Rough figures, taken from calculations and perturbed at random

approximate HSE06 predicts that the Mg_Hf-V_O pair in polar orthorhombic HfO2 (remark: the host may rearrange around Mg_Hf–v_O(+2)) has a ε(+2/0) above the valence band maximum of 1.46 eV.